ML-r²SCAN+rVV10 gives amorphous zirconium tantalum barium oxide (Zr0.78Ta0.13Ba0.09O1.975) (remark: a learned potential made the glass) a formation energy of -3.57 eV/atom.
ML-r²SCAN+rVV10 predicts that amorphous silicon bismuth indium oxide (Si0.37Bi0.33In0.3O1.685) (remark: a learned potential made the glass) has a formation energy of -2.17 eV/atom.
ML-r²SCAN+rVV10 predicts that amorphous aluminum silicon niobium oxide (Al0.47Si0.35Nb0.18O1.855) (remark: a learned potential made the glass) has a formation energy of -3.02 eV/atom.
ML-r²SCAN+rVV10 gives amorphous Hf-doped SiO2 (13 cation % Hf) (remark: a learned potential made the glass) a formation energy of -3.04 eV/atom.
ML-r²SCAN+rVV10 gives amorphous silicon zirconium potassium oxide (Si0.71Zr0.19K0.1O1.85) (remark: a learned potential made the glass) a formation energy of -3.08 eV/atom.
ML-r²SCAN+rVV10 predicts that amorphous La63Tc37 oxynitride with 50% N (remark: a learned potential made the glass) has a formation energy of -2.17 eV/atom.
ML-r²SCAN+rVV10 predicts that amorphous ZrAlMgON (28.2 at.% Zr, 5.6 at.% Al, 3.8 at.% Mg, 49.9 at.% O and 12.5 at.% N) (remark: a learned potential made the glass) has a formation energy of -3.11 eV/atom.
ML-r²SCAN+rVV10 gives amorphous HfSiYON (21.6 at.% Hf, 13.6 at.% Si, 1.5 at.% Y, 45 at.% O and 18.4 at.% N) (remark: a learned potential made the glass) a formation energy of -2.82 eV/atom.
ML-r²SCAN+rVV10 gives amorphous As-Sb-Se-Bi (17 at.% Sb, 14 at.% Se and 12 at.% Bi, balance As) (remark: a learned potential made the glass) a formation energy of 0.03 eV/atom.
ML-r²SCAN+rVV10 gives amorphous tin zinc silicon oxide (Sn0.4Zn0.36Si0.24O1.64) (remark: a learned potential made the glass) a formation energy of -2.01 eV/atom.
ML-DFT (r2SCAN) predicts that amorphous Ga4Y (remark: a learned potential made the glass) has a formation energy of -0.24 eV/atom.
ML-r²SCAN+rVV10 gives amorphous SiGeBON (25.5 at.% Si, 6.5 at.% Ge, 4 at.% B, 52.6 at.% O and 11.5 at.% N) (remark: a learned potential made the glass) a formation energy of -2.31 eV/atom.
ML-r²SCAN+rVV10 predicts that amorphous SiAlYON (26.8 at.% Si, 8.5 at.% Al, 5.3 at.% Y, 29.7 at.% O and 29.7 at.% N) (remark: a learned potential made the glass) has a formation energy of -2.13 eV/atom.
ML-r²SCAN+rVV10 predicts that amorphous SiC1.857 (2.468 g/cc) (remark: a learned potential made the glass) has a formation energy of 0.49 eV/atom.
ML-r²SCAN+rVV10 gives amorphous Hf61Mg22Ti12La5 oxide (remark: a learned potential made the glass) a formation energy of -3.56 eV/atom.
ML-r²SCAN+rVV10 gives amorphous Se-Te-Ta (28 at.% Te and 9 at.% Ta, balance Se) (remark: a learned potential made the glass) a formation energy of -0.11 eV/atom.
ML-DFT (r2SCAN) gives amorphous Hf-Nb-Ta-Ni (36 at.% Nb, 10 at.% Ta and 10 at.% Ni, balance Hf) (remark: a learned potential made the glass) a formation energy of 0.06 eV/atom.
ML-r²SCAN+rVV10 gives amorphous zirconium tantalum oxide (Zr0.55Ta0.45O2.225) (remark: a learned potential made the glass) a formation energy of -3.37 eV/atom.
ML-r²SCAN+rVV10 gives amorphous Mg30S70 (remark: a learned potential made the glass) a formation energy of -0.91 eV/atom.
ML-DFT (r2SCAN) predicts that amorphous B-Co-Al (35 at.% Co and 14 at.% Al, balance B) (remark: a learned potential made the glass) has a formation energy of -0.09 eV/atom.
ML-r²SCAN+rVV10 gives amorphous Te-Sb (27 at.% Sb, balance Te) (remark: a learned potential made the glass) a formation energy of 0.04 eV/atom.
ML-r²SCAN+rVV10 predicts that amorphous Se-Al-P-Te (25 at.% Al, 16 at.% P and 12 at.% Te, balance Se) (remark: a learned potential made the glass) has a formation energy of -0.49 eV/atom.
ML-DFT (r2SCAN) gives amorphous Co7P3 (remark: a learned potential made the glass) a formation energy of -0.22 eV/atom.
ML-r²SCAN+rVV10 gives amorphous SiBaON (33.4 at.% Si, 5.9 at.% Ba, 37.1 at.% O and 23.7 at.% N) (remark: a learned potential made the glass) a formation energy of -2.23 eV/atom.
ML-DFT (r2SCAN) predicts that amorphous Fe-B-Hf (17 at.% B and 13 at.% Hf, balance Fe) (remark: a learned potential made the glass) has a formation energy of -0.02 eV/atom.
ML-r²SCAN+rVV10 gives amorphous Si72C28 at 2.364 g/cm³ (remark: a learned potential made the glass) a formation energy of 0.30 eV/atom.
ML-r²SCAN+rVV10 predicts that amorphous Cu48La39Hf13 oxide (remark: a learned potential made the glass) has a formation energy of -2.75 eV/atom.
ML-r²SCAN+rVV10 predicts that amorphous Te-Ge-Se-As (24 at.% Ge, 24 at.% Se and 4 at.% As, balance Te) (remark: a learned potential made the glass) has a formation energy of -0.02 eV/atom.
ML-r²SCAN+rVV10 predicts that amorphous C76Si24 at 2.475 g/cm³ (remark: a learned potential made the glass) has a formation energy of 0.53 eV/atom.
ML-r²SCAN+rVV10 predicts that amorphous Mo56B44 oxide (remark: a learned potential made the glass) has a formation energy of -2.34 eV/atom.
ML-r²SCAN+rVV10 predicts that amorphous SiC0.093N0.07 (2.169 g/cc) (remark: a learned potential made the glass) has a formation energy of 0.22 eV/atom.
ML-r²SCAN+rVV10 gives amorphous Ta72Sr28 oxide (remark: a learned potential made the glass) a formation energy of -3.16 eV/atom.